Estimates for ideal, clean interfaces

Pm-3m TmAu(100) on Pm-3m RuAl(111) / ML-predicted r2SCAN+rVV10 / interface separation energy: 4.16 J/m^2
Ag2ZnSnS4(001) [I-42m]/SrMoO4(001) [I4_1/a] / ML-predicted r2SCAN+rVV10 / interface separation energy: 0.56 J/m^2